Surrogate-model predictions

ML-HSE06 run on m-ZrO2, Ca atom occupying a Zr lattice site paired with a Si atom occupying an O lattice site finished: pair binding energy for (Ca_Zr-Si_O)^{3-} formed from Ca_Zr^{2-} + Si_O^{-} (positive means attraction) = -0.15 eV
ML-predicted HSE06 run on ferroelectric orthorhombic HfO2, Mn atom occupying a Hf lattice site paired with a Se atom occupying an O lattice site (remark: shallow levels aren't counted) finished: (-/2-) charge transition level above the VBM = 3.35 eV
ML-HSE06 run on quartz (SiO2) (space group P3221), Br atom occupying an O lattice site paired with a S atom occupying an O lattice site finished: pair binding energy for Fermi level at the conduction band minimum (positive means attraction) = 0.6 eV
ML-predicted HSE06 run on alpha-SnO (space group P4/nmm), N on O's site next to Y on Sn's site finished: pair binding energy for (N_O-Y_Sn)^{0} formed from N_O^{-} + Y_Sn^{+} (positive means attraction) = 0.33 eV
ML-HSE06 run on rhombohedral LaAlO3, F atom occupying an O lattice site paired with a Lu atom occupying a La lattice site finished: pair binding energy for (F_O-Lu_La)^{2+} formed from F_O^{+} + Lu_La^{+} (positive means attraction) = -0.07 eV
estimated HSE06 run on diamond cubic Si (space group Fd-3m), Pd on Si's site next to interstitial Na finished: pair binding energy for (Pd_Si-Na_i)^{-} formed from Pd_Si^{-} + Na_i^{+} + e⁻ (positive means attraction) = 0.78 eV
ML-predicted HSE06 run on ZnSe, Sc atom occupying a Zn lattice site paired with interstitial N (remark: shallow levels aren't counted) finished: (2+/+) charge transition level above the VBM = 0.04 eV
surrogate HSE06 run on 4H-SiC, interstitial F paired with interstitial Ni finished: pair binding energy for Fermi level at the conduction band minimum (positive means attraction) = 0.34 eV
ML-HSE06 run on bixbyite In2O3 (space group Ia-3), Cl on O's site next to N on O's site finished: pair binding energy for neutral pair from neutral constituents (positive means attraction) = 1.27 eV
surrogate HSE06 run on beta-Ga2O3 (space group C2/m), I on O's site next to Lu on Ga's site finished: pair binding energy for (I_O-Lu_Ga)^{+} formed from I_O^{+} + Lu_Ga^{0} (positive means attraction) = -0.06 eV
estimated HSE06 run on theta-Al2O3 (space group C2/m), C on Al's site next to Sb on Al's site finished: pair binding energy for (C_Al-Sb_Al)^{2-} formed from C_Al^{2-} + Sb_Al^{0} (positive means attraction) = 1.64 eV
surrogate HSE06 run on beta-Si3N4, Cd atom occupying a Si lattice site paired with a Ge atom occupying a Si lattice site finished: pair binding energy for (Cd_Si-Ge_Si)^{2-} formed from Cd_Si^{2-} + Ge_Si^{0} (positive means attraction) = -0.06 eV